Estimates for ideal, clean interfaces

cobalt monogermanide (001) covered by niobium diboride (0001) was studied in ML-predicted r2SCAN+rVV10, where its work of separation equals 4.63 J/m^2. Within ML-predicted r2SCAN+rVV10, I4/mmm TiH2(101) on R-3c Al2O3(0001) (remark: this method failed a lab check: work of separation) is found to have a work of separation of 0.79 J/m^2. praseodymium oxyiodide (001) covered by dititanium oxide (10-10) was studied in ML-predicted r2SCAN+rVV10 (remark: this method failed a lab check: work of separation), where its work of separation equals 0.81 J/m^2. Within ML-predicted r2SCAN+rVV10, tungsten mononitride (0001) covered by Pd<sub>4</sub>Se(100) is found to have a work of separation of 4.98 J/m^2. Within ML-predicted r2SCAN+rVV10, lanthanum tristannide (110) covered by Yb<sub>3</sub>Si<sub>5</sub>(10-11) is found to have a work of separation of 1.54 J/m^2. Within ML-predicted r2SCAN+rVV10, zinc oxide (0001)B covered by fcc cobalt(111) (remark: this method failed a lab check: work of separation) is found to have a work of separation of 2.09 J/m^2. P63/mmc NiSb(0001) on P63/mmc Ti2AlN(0001) was studied in ML-predicted r2SCAN+rVV10, where its work of separation equals 4.26 J/m^2. Cmcm ScGe2(021) on Fdd2 Au2O3(110) was studied in ML-predicted r2SCAN+rVV10 (remark: this method failed a lab check: work of separation), where its work of separation equals 4.52 J/m^2. Pnma LaRhO3(001) on Fm-3m HgF2(110) was studied in ML-predicted r2SCAN+rVV10, where its work of separation equals 2.57 J/m^2. Within ML-predicted r2SCAN+rVV10, Pnma Ir2Si(100) on Cmcm VB(001) is found to have a work of separation of 5.2 J/m^2. Within ML-predicted r2SCAN+rVV10, SmSF(001) covered by beryllium(0001) (remark: this method failed a lab check: work of separation) is found to have a work of separation of 1.12 J/m^2. niobium gallium carbide (0001) covered by SrPd<sub>5</sub>(0001) was studied in ML-predicted r2SCAN+rVV10, where its work of separation equals 5.28 J/m^2.